Estimates, from a fitted model

Each compound, then its ML-estimated formation enthalpy [eV/atom]
BiH3, 0.28
Li9Pr3CdBi7, -0.72
AgInCl4, -1.11
InSCl [Pnma], -1.03
Na2P2Se6, -0.55
CI0.97Se0.03, 0.34
TlFe3Cl10, -1.09
Ho2Sc3Cl5O5, -3.40
Eu3ClO4, -3.31
Cu0.1Ag0.9I, -0.32
Cs3CaBr5, -2.23
YbNb2Cd7Ag, -0.08
CS [P6_3/mmc], 0.40
PtAu3 [Pm-3m], 0.02
PPt, -0.57
Pd8Al, -0.29
La5I3, -1.07
MgSb3, -0.20
Rb3AsS4, -1.05
AgBr2, -0.36
Cs2CdTe4Sn, -0.77
GdO2, -3.28
Pb3Pd, -0.17
ErScO3, -3.94
In10Ce3, -0.51
Mn0.33Ga1.67O3, -2.23
tellurium dichloride [R-3m], -0.50
CuAg4 [Aea2], 0.04
Ag3SbSe3, -0.18
Ta7In, -0.03
Cs2NaPrCl6 [Fm-3m], -2.49
Sr3MgSe4, -2.11